NbC/HfO₂, with 2 interfacial O atoms per nm² by ML-r2SCAN (remark: a learned potential made the glass) => unrelaxed work of separation 3.28 J/m²
TiV/SiO₂ by ML-r2SCAN (remark: a learned potential made the glass) => unrelaxed work of separation 3.12 J/m²
Ru₃Mo/ZrO₂ by ML-r2SCAN (remark: a learned potential made the glass) => unrelaxed work of separation 2.34 J/m²
Au3Hf on amorphous SiO2 by ML-r2SCAN (remark: a learned potential made the glass) => unrelaxed work of separation 0.51 J/m²
PtLa/SiO₂ by ML-r2SCAN (remark: a learned potential made the glass) => unrelaxed work of separation 1.81 J/m²
largely disordered Pt₃Nb/Al₂O₃, with 7 interfacial O atoms per nm² by ML-r2SCAN (remark: a learned potential made the glass) => unrelaxed work of separation 2.75 J/m²
crystalline TaZrC₂/ZrO₂ by ML-r2SCAN (remark: a learned potential made the glass) => unrelaxed work of separation 2.06 J/m²
largely disordered TaSr on amorphous HfO2 by ML-r2SCAN (remark: a learned potential made the glass) => unrelaxed work of separation 3.24 J/m²
crystalline Hf₃Al/HfO₂ by ML-r2SCAN (remark: a learned potential made the glass) => unrelaxed work of separation 3.86 J/m²
crystalline TcLuN2 on amorphous Al2O3 by ML-r2SCAN (remark: a learned potential made the glass) => unrelaxed work of separation 1.99 J/m²
largely disordered AlLu/SiO₂ by ML-r2SCAN (remark: a learned potential made the glass) => unrelaxed work of separation 3.00 J/m²
crystalline Mo3NbC4 on amorphous Al2O3 by ML-r2SCAN (remark: a learned potential made the glass) => unrelaxed work of separation 0.90 J/m²
crystalline Ir₃Sc/ZrO₂, with 7 interfacial O atoms per nm² by ML-r2SCAN (remark: a learned potential made the glass) => unrelaxed work of separation 3.84 J/m²
Ca3Ir on amorphous ZrO2 with 2 O/nm² between them by ML-r2SCAN (remark: a learned potential made the glass) => unrelaxed work of separation 3.33 J/m²
largely disordered Pt3Hf on amorphous Al2O3 with 4.5 O/nm² between them by ML-r2SCAN (remark: a learned potential made the glass) => unrelaxed work of separation 3.40 J/m²
crystalline Mg3AlC4 on amorphous ZrO2 with 4.5 O/nm² between them by ML-r2SCAN (remark: a learned potential made the glass) => unrelaxed work of separation 3.87 J/m²